Task: estimate the ML-r²SCAN+rVV10 with HSE06 band edges result for C substituting for P in orthorhombic Ba1 Cs1 P1 (space group Pnma) (remark: further charges may be stable).
Answer: transition level above valence band (0/-1) 1.4 eV

Task: estimate the ML-DFT (r2SCAN) result for the (101) face of orthorhombic Ir1 Ta1 (space group Pmma).
Answer: surface energy 2.7 J/m²

Q: What does ML-r²SCAN with HSE06 band edges give for the PdCu3/aluminum nitride (000-1) metal-semiconductor junction (remark: this method failed a lab check)?
A: The electron barrier is 3.8 eV.

Task: estimate the ML-DFT (r2SCAN) result for monoclinic Ga1 Ge1 Sb1 Si1 (space group Cc).
Answer: electronic permittivity by r2SCAN 16